Approximate values: calculated results with some random noise added.

Here the electron barrier from the lower sheet into the upper for Mo0.5W0.5Se2 on MoTe2 is given by approximate r²SCAN+rVV10 with HSE06 band edges as about 0.05 eV.
Result for MoTe2 on PtSeS, approximate r²SCAN+rVV10 with HSE06 band edges level, electron barrier from the lower sheet into the upper: 0.46 eV.
Evaluating the electron barrier from the lower sheet into the upper for the Mo$_{0.75}$W$_{0.25}$Se$_{2}$/hafnium diselenide vdW heterojunction with approximate r²SCAN+rVV10 with HSE06 band edges gives about 0.86 eV.
In this work, the electron barrier from the lower sheet into the upper for the zirconium nitride bromide/bismuth telluride vdW heterojunction at the approximate r²SCAN+rVV10 with HSE06 band edges level is about 0.89 eV.
The approximate r²SCAN+rVV10 with HSE06 band edges result for the electron barrier from the lower sheet into the upper of the lanthanum oxybromide/lanthanum oxyiodide vdW heterojunction is 0.12 eV.
Our approximate r²SCAN+rVV10 with HSE06 band edges estimate of the electron barrier from the lower sheet into the upper for the yttrium oxybromide/tungsten disulfide vdW heterojunction is 1.27 eV.
As for HfNI on SnSe, the electron barrier from the lower sheet into the upper with approximate r²SCAN+rVV10 with HSE06 band edges comes out at about -0.62 eV.
We report the approximate r²SCAN+rVV10 with HSE06 band edges electron barrier from the lower sheet into the upper for the lanthanum oxychloride/tin diselenide vdW heterojunction as about 3.01 eV.
Density functional theory with approximate r²SCAN+rVV10 with HSE06 band edges puts the electron barrier from the lower sheet into the upper for the germanium monohydride/hafnium disulfide vdW heterojunction (remark: unreliable, as it has next to no gap) at 1.76 eV.
